Surrogate-model predictions

## Au (111) with a LiPb (10-11) overlayer
ML-predicted r2SCAN+rVV10 results
separation work: 1.82 J m-2

## La (111)/lithiophosphate-structured Li3PO4 (010) interface
ML-predicted r2SCAN+rVV10 results
remark: this method failed a lab check: a work of adhesion's change between two substrates
ideal work of separation (W_sep): 0.77 J m-2

## Sc2C (0001) with a LaPt2 (111) overlayer
ML-predicted r2SCAN+rVV10 results
separation work: 2.62 J m-2

## CaI2 (0001) with a NdCd (110) overlayer
ML-predicted r2SCAN+rVV10 results
remark: this method failed a lab check: work of separation
separation work: 0.29 J m-2